Estimates, from a fitted model

# ML-estimated lattice constant c [Angstrom]; ML-estimated enthalpy of formation [eV per atom]; ML-estimated melting point [kelvin]
rhombohedral RbPF₆ [R3̄] = 8.07, -3.00, 450
tetragonal Cs₂RbPdF₅ [P4/mbm] = 7.03, -2.53, 950
tetragonal Ag₂Y₅Au₉ [P4/nmm] = 9.74, -0.74, 1600
tetragonal Y₂Zr₂Sn [P4/mbm] = 4.866, -0.51, 1800
YRu4Sn6 [I-42m] = 10.55, -0.35, 1600
GdPd2Bi2 [I4/mmm] = 11.44, -0.69, 1300
tetragonal Hf(SnO₂)₂ [P4₂/mbc] = 5.98, -2.39, 1400
tetragonal ScBr [P4₂/ncm] = 8.86, -1.44, 1400
tetragonal Gd₀.₇₈Er₀.₂₂VO₄ [I4₁/amd] = 6.23, -3.15, 1900
tetragonal Na₃RuO₄ [P4₁22] = 7.83, -1.62, 1200
tetragonal GdF₁₀V₂ [I4/mmm] = 10.49, -3.47, 1100
tetragonal Rb₂Hg₆S₇ [P4₂nm] = 4.745, -0.52, 930
tetragonal Ba₀.₉Eu₀.₁PtGe₃ [I4mm] = 11.57, -0.67, 1400
hexagonal Re₀.₅₄W₀.₄₆B₂ [P6₃/mmc] = 9.74, -0.42, 2600
tetragonal Tm₃Co₂₉P₄O₁₀ [P4/nmm] = 5.29, -0.89, 1500
tetragonal SmSi₂Pd₂ [I4/mmm] = 10.04, -0.94, 1900